ML-r2SCAN meta-GGA gives Si0.53Hf0.3Al0.17O0.77N0.77 glass (remark: a learned potential made the glass) an εs of 11.5. ML-HSE06 hybrid DFT gives the Co_{Y} defect in Y2O3 (Ia-3, No. 206) (remark: further charges may be stable) a (+/0) charge transition level above the VBM of 0.88 eV. ML-r2SCAN meta-GGA predicts that a film of Hf2Ga3 on Si(001), with P segregated at the interface has a specific interfacial energy of 0.81 J m⁻². ML-r2SCAN meta-GGA predicts that a neutral Ba vacancy in Ba3Mg7Ga4 (C2/m) (Ba-rich) has a defect formation energy of 2.13 eV.